Calculated results with some random noise added

approximate HSE06 predicts that the Ca_Ga-H_i complex in monoclinic Ga2O3 has a +1/0 charge-state transition energy above the VBM of 0.78 eV.
approximate HSE06 gives La on Hf's site next to Y on Hf's site in polar orthorhombic HfO2 (remark: the host may rearrange around La_Hf–Y_Hf(+1)) a charge transition level (+1/0) below the conduction band minimum of 5.26 eV.
approximate HSE06 gives the C_Si-N_C complex in 4H-SiC a binding energy (positive if they attract) (between neutral defects) of 1.31 eV.
approximate HSE06 predicts that Sn on the Si site next to interstitial Fe in diamond cubic Si has a binding energy (Fermi level at the valence band's top) of 0.3 eV.